Learned estimates of DFT results for real and hypothetical materials (not first-principles results):

We ran ML-PBEsol with spin–orbit coupling on AgZn2Al (Pmmm) and found that its electrical resistivity at 300 K is 8 μΩ cm.